Approximate values: calculated results with some random noise added.

When Nb on Hf's site next to a vacancy of Hf in monoclinic HfO2 (P21/c) (remark: Nb_Hf–v_Hf can rearrange into a lower defect; v_Hf(-4) may not be converged) is treated with approximate HSE06, the pairing energy (positive = bound) for Fermi energy at mid-gap is about 1.0 eV.
For interstitial zinc (Zn$_{i}$) diffusion in C (Fd-3m, cubic, diamond-cubic, 2+ charge state), the migration barrier in all three dimensions expected from approximate HSE06 is about 0.91 eV.
For lanthanum-site strontium paired with oxygen-site nitrogen in hexagonal La$_{2}$O$_{3}$ (P-3m1, trigonal) (remark: the host may rearrange around N_O–Sr_La(+2)), we find the approximate PBE0 charge-state transition level (3+/2+) referenced to the VBM to be about 2.59 eV.
The approximate r2SCAN+rVV10 with HSE06 band edges prediction for the conduction-band edge of HfSeS above that of MoSi$_{2}$N$_{4}$ of monolayer HfSeS stacked on monolayer MoSi$_{2}$N$_{4}$ is -1.2 eV.
The approximate r2SCAN+rVV10 with HSE06 band edges result for the valence-band edge of MoSi$_{2}$N$_{4}$ above that of GeH of monolayer GeH stacked on monolayer MoSi$_{2}$N$_{4}$ (remark: this method failed a lab check: barrier for holes) is -0.86 eV.
The approximate PBE0 number for the pairing energy (positive = bound) for (Ge$_{Al}$-Zr$_{Al}$)[3−] from Ge$_{Al}$[2−] + Zr$_{Al}$[−] of aluminum-site zirconium paired with aluminum-site germanium in corundum (Al$_{2}$O$_{3}$) (remark: some electrons of Ge_Al–Zr_Al(-3) may be the host's own) is 1.27 eV.
For hafnium-site magnesium paired with hafnium-site lutetium in monoclinic HfO$_{2}$, we find the approximate r²SCAN lowest energy found relative to the nearest-neighbour configuration for defects 4.54 Å apart in charge state -3 to be about -0.3 eV.
Next is C on Al's site in alpha-Al2O3 (R-3c), where approximate HSE06 puts the metastable charge-state transition level (−/2−) referenced to the VBM at about 6.76 eV.
If approximate r2SCAN+rVV10 with HSE06 band edges is used for monolayer Sb$_{2}$Te$_{2}$Se stacked on monolayer HfS$_{2}$, the resulting conduction-band edge of Sb$_{2}$Te$_{2}$Se above that of HfS$_{2}$ is 0.62 eV.
When Si on La's site next to Y on La's site in hexagonal La2O3 (P-3m1) is treated with approximate HSE06, the metastable charge-state transition level (+/0) under the CBM is 0.98 eV.
Checked the approximate HSE06 charge-state transition level (0/−) under the CBM for a boron monovacancy paired with nitrogen-site oxygen in c-BN and got about 3.38 eV.
With approximate r²SCAN, the dopant energy at the interface relative to that in bulk Si$_{0.75}$Ge$_{0.25}$ for C in place of Ge or Si at the interface of Si0.75Ge0.25 on Si(001) (0.42×10¹⁴ per cm²) (remark: the alloy is an ordered stand-in) is -0.12 eV.
The table lists the approximate HSE06 migration barrier in all three dimensions for Si migration by the interstitial mechanism in AlAs (F-43m, zinc-blende, charge +2) (remark: At the highest saddle the closed shell isn't the lowest electronic state) as about 1.32 eV.
The approximate r2SCAN (VASP, relaxed, spin orbit: False) data give the shift in the Schottky barrier for electrons for the antimony impurity occupying germanium site 4 in plane 3, surrounded by 2 Ge and 2 Si, at an amorphous Ti$_{0.50}$(Si,Ge)0.50 contact on Si$_{0.5}$Ge$_{0.5}$ (sample 15) as -0.91 eV.
With the approximate r²SCAN functional, the pairing energy (positive = bound) for (Ca$_{Zr}$-V$_{O}$)[0] from Ca$_{Zr}$[2−] + V$_{O}$[2+] for an oxygen monovacancy paired with zirconium-site calcium in m-ZrO$_{2}$ works out to about 1.65 eV.
For R-3m CaCN2(01-12) on P-3m1 CaMg2Sb2(10-11), the conduction-band edge of CaCN$_{2}$ above that of CaMg$_{2}$Sb$_{2}$ expected from approximate r2SCAN+rVV10 with HSE06 band edges is about 1.10 eV.
